About these data: all values are estimated by a machine-learned model of the named method and are neither calculated nor measured. Some random noise has been added.

In this work, the relaxed work of separation for Fe(110) on rock salt-type TiN(001) with 5.6e14 nitrogen atoms per square centimetre trapped beneath the film (remark: this method has passed no lab check, and failed one on pairs that react) at the ML-r²SCAN+rVV10 level is 1.93 J/m^2.
The ML-r2SCAN meta-GGA relaxed adhesion energy (work per area to split the interface, minimized over which surface keeps the impurity) for the Mg(0001)-on-rock salt-type MgO(001) interface carrying 2/3 ML of boron (remark: not checked against measurements) is 0.2 J/m^2.
The short answer is that the ML-r²SCAN+rVV10 impurity-modified work of separation for an interface holding fluorine at 0.43 monolayer coverage between Pd(111) and In2O3(11-20) (corundum type) (remark: this method failed a lab check: a work of adhesion's change between two substrates) is 1.6 J/m^2.
In this work, the relaxed separation energy per unit area for W(110) on B-ended CuAl2-type Mo2B(001) with chromium at 6.5 atoms per nm² trapped beneath the film (remark: not checked against measurements) at the ML-r2SCAN meta-GGA level is 3.7 J/m^2.
According to ML-r²SCAN+rVV10, the work of adhesion (energy per area to part the interface into relaxed surfaces, leaving the impurity where the energy is lower) for Ba(110) on β-NaFeO2-type MgSiN2(100) with 7.3 atoms/nm² of fluorine trapped beneath the film (remark: this method failed its lab check) equals 1.44 J/m^2.
For a layer of Ir(001) on a substrate of rutile-type IrO2(101) with 1.2e15 atoms/cm² of carbon sandwiched between them (remark: not checked against measurements), the ML-r2SCAN meta-GGA relaxed adhesion energy (work per area to split the interface, minimized over which surface keeps the impurity) is 2.36 J/m^2.
Q: What is the ML-r²SCAN+rVV10 interfacial work of separation (both surfaces relaxed, impurity retained by the one that binds it more strongly) for Cd(0001) on β-YF3-type YF3(010) with magnesium at 0.82 monolayer coverage between them (remark: this method failed a lab check: a work of adhesion's change between two substrates)? A: 0.3 J/m^2.
ML-r2SCAN meta-GGA predicts the relaxed separation energy per unit area for TiAl(101) on CrB-type TaB(111) with sulfur at a dose of 4.3e14 cm^-2 between them (remark: not checked against measurements) to be 1.9 J/m^2.
